Machine-learning estimates, not calculations

Q: What does surrogate r²SCAN+rVV10 give for tetragonal Ta2Se(001)/SiO2(001) [P41212] (remark: this method failed a lab check: work of separation)?
A: The work of interfacial separation is 0.9 J/m^2.

Task: estimate the surrogate r²SCAN+rVV10 result for a Ce(001)/IrO2(110) (rutile structure) stack (remark: this method has passed no lab check, and failed one on pairs that react).
Answer: work of separation (WoS) 5.5 J/m^2

Q: What does surrogate r²SCAN+rVV10 give for Im-3m K(100) on Fd-3m NdPt2(110)?
A: The work of interfacial separation is 1.1 J/m^2.

Task: estimate the surrogate r²SCAN+rVV10 result for Pm-3m TbMg(110) on Pnma GdGaO3(100) (remark: this method failed a lab check: work of separation).
Answer: work of interfacial separation 1.9 J/m^2

Q: What does surrogate r²SCAN+rVV10 give for Pnnm Pd2B(110) on P42/mnm MoO2(100)?
A: The work of interfacial separation is 1.1 J/m^2.

Q: What does surrogate r²SCAN+rVV10 give for rock-salt InTe(100)/cubic YB12(110)?
A: The work of interfacial separation is 1.4 J/m^2.

Q: What does surrogate r²SCAN+rVV10 give for a Pb(111)/HfO2(101) (tetragonal zirconia structure) stack (remark: this method failed a lab check: a work of adhesion's change between two substrates)?
A: The work of separation (WoS) is 0.5 J/m^2.

Task: estimate the surrogate r²SCAN+rVV10 result for an Y(0001)/LiTaO3(10−10) (lithium niobate structure) stack (remark: this method failed a lab check: a work of adhesion's change between two substrates).
Answer: work of separation (WoS) 2.1 J/m^2

Task: estimate the surrogate r²SCAN+rVV10 result for tetragonal TiAl(001)/cubic ZnAl2O4(110) (remark: this method failed a lab check: work of separation).
Answer: work of interfacial separation 3 J/m^2

Task: estimate the surrogate r²SCAN+rVV10 result for a CoAl(110)/ZrO2(001) (baddeleyite structure) stack (remark: this method failed a lab check: a work of adhesion's change between two substrates).
Answer: work of separation (WoS) 1.6 J/m^2

Q: What does surrogate r²SCAN+rVV10 give for cubic GaP(100)/orthorhombic Gd3NbO7(010)?
A: The work of interfacial separation is 1 J/m^2.

Q: What does surrogate r²SCAN+rVV10 give for cubic BP(110)/trigonal CaI2(0001)?
A: The work of interfacial separation is 0.2 J/m^2.

Task: estimate the surrogate r²SCAN+rVV10 result for monoclinic TiO(201)/bcc Na(100).
Answer: work of interfacial separation 1.1 J/m^2

Q: What does surrogate r²SCAN+rVV10 give for P42/mnm MoO2(001) on Cmcm CaAg(010)?
A: The work of interfacial separation is 2 J/m^2.

Q: What does surrogate r²SCAN+rVV10 give for cubic LaRu2(110)/rhombohedral PdCoO2(0001)?
A: The work of interfacial separation is 4.5 J/m^2.

Q: What does surrogate r²SCAN+rVV10 give for bcc V(110)/tetragonal TiAl(101)?
A: The work of interfacial separation is 4.5 J/m^2.

Task: estimate the surrogate r²SCAN+rVV10 result for CsCl-type ThTe(110)/tetragonal CuInS2(110) (remark: this method failed a lab check: work of separation).
Answer: work of interfacial separation 1.8 J/m^2

Q: What does surrogate r²SCAN+rVV10 give for hexagonal TaS2(0001)/orthorhombic IrSi(101)?
A: The work of interfacial separation is 1.1 J/m^2.

Task: estimate the surrogate r²SCAN+rVV10 result for face-centered cubic Ni(100)/hexagonal NiAs(10-10).
Answer: work of interfacial separation 3.2 J/m^2

Task: estimate the surrogate r²SCAN+rVV10 result for Cmcm Hf3AlN(010) on C2/c Y2GeO5(20-1) (remark: this method failed a lab check: work of separation).
Answer: work of interfacial separation 2.5 J/m^2

Task: estimate the surrogate r²SCAN+rVV10 result for cubic ScAl3(110)/perovskite CaSnO3(001) (remark: this method failed a lab check: work of separation).
Answer: work of interfacial separation 3.3 J/m^2

Q: What does surrogate r²SCAN+rVV10 give for L12 NbRh3(100)/orthorhombic PdSi(011)?
A: The work of interfacial separation is 4 J/m^2.

Q: What does surrogate r²SCAN+rVV10 give for orthorhombic IrGe(001)/hexagonal Sm(0001)?
A: The work of interfacial separation is 3.6 J/m^2.

Q: What does surrogate r²SCAN+rVV10 give for cubic Nb3Sn(100)/face-centered cubic Ag(111)?
A: The work of interfacial separation is 2.3 J/m^2.